YAl2Zn2BiS8 [Cmcm], (001) surface | ML-r2SCAN+rVV10 | E_surf 0.58 J/m2
ThHfTa2N6 [Pmc21] | ML-r2SCAN+rVV10 | compression modulus 242 GPa
Cs2SiSe3 [No. 2], (011)-oriented surface | ML-r2SCAN+rVV10 | ionization potential 4.28 eV
interface of InxGa1−xAs (x = 0.4375) with ZnSe1−xTex (x = 0.6875) (substrate: InAs0.5P0.5(001)) | ML-HSE06 with spin–orbit coupling (remark: this method failed a lab check) | valence-band offset (In0.4375Ga0.5625As minus ZnSe0.3125Te0.6875) 0.30 eV
P63/mmc Cd(0001) on R-3 BaSnF6(11-20) | ML-r2SCAN+rVV10 with HSE06 band edges (remark: this method failed a lab check) | ΦBn 0.64 eV
MoZn2Sc2HfO10 [No. 65] | ML-r2SCAN meta-GGA | static relative permittivity 42.0
AgCd2NaSbAs [No. 187] | ML-r2SCAN+rVV10 | E_f -0.20 eV/atom
Fm-3m Ag(111) on Im-3 IrAs3(110) | ML-r2SCAN+rVV10 with HSE06 band edges (remark: this method failed a lab check) | ΦBn 1.08 eV
barium titanium oxide BaTi2O5 [No. 63], (100)-oriented surface, from the bulk band edges | ML-r2SCAN meta-GGA | ionization potential 5.44 eV
Ta3InCaHgTl2O14 [No. 15] | ML-r2SCAN meta-GGA | r2SCAN electronic dielectric constant 5.56
InGeSe [No. 166], (10-14)-oriented surface | ML-RPBE | H adsorption energy (RPBE) 0.30 eV
glassy (SiO2)0.55(Al2O3)0.25(MgO)0.2 | ML-r2SCAN+rVV10 (remark: a learned potential made the glass) | energy of formation from the elements -3.06 eV/atom
W [No. 223], isolated Ge solute atom | ML-r2SCAN meta-GGA | dissolution energy from the elemental solute 0.83 eV
a-Si0.9Ba0.1O1.9 on top of monolayer WS2 | ML-r2SCAN with hybrid band edges (remark: a learned potential made the glass; this method failed a lab check) | conduction-band offset (Si0.9Ba0.1O1.9 minus WS2) 2.50 eV
Co3Cu5Ni2As5 [P63/mmc], (11-24) surface | ML-r2SCAN meta-GGA | E_surf 1.04 J/m2
glassy (Ga2O3)0.49(Ta2O5)0.39(Y2O3)0.12 | ML-r2SCAN with HSE06's shift (remark: a learned potential made the glass; this method failed a lab check) | estimated band gap energy by the Tauc method 4.88 eV